Estimated by a model fitted to DFT

orthorhombic CaSO<sub>4</sub>(001) on top of scheelite ZrGeO<sub>4</sub>(112) / ML-r²SCAN+rVV10 / ideal work of separation: 0.9 J/m2
hexagonal NbB<sub>2</sub>(11-20) on top of L12 TmIn<sub>3</sub>(111) / ML-r²SCAN+rVV10 / ideal work of separation: 2.8 J/m2
monoclinic TaSe<sub>3</sub>(001) on top of α-GaF<sub>3</sub>(01-12) / ML-r²SCAN+rVV10 (remark: this method failed a lab check: work of separation) / ideal work of separation: 0.2 J/m2
Be(0001) on TiB(101) (FeB structure) / ML-r²SCAN+rVV10 (remark: this method has passed no lab check, and failed one on pairs that react) / ideal work of separation: 3.2 J/m2
cubic BaTe(100) on top of orthorhombic Ba<sub>2</sub>ZnSb<sub>2</sub>(010) / ML-r²SCAN+rVV10 / ideal work of separation: 0.7 J/m2
Pmmn TaNi3(001) on P63/mmc Li3As(10-10) / ML-r²SCAN+rVV10 (remark: this method failed a lab check: work of separation) / ideal work of separation: 1.7 J/m2
CsCl-type TbMg(100) on top of orthorhombic perovskite BaTiO<sub>3</sub>(100) / ML-r²SCAN+rVV10 (remark: this method failed a lab check: work of separation) / ideal work of separation: 2.8 J/m2
post-perovskite CaPtO<sub>3</sub>(010) on top of cubic ZrO<sub>2</sub>(111) / ML-r²SCAN+rVV10 / ideal work of separation: 1.4 J/m2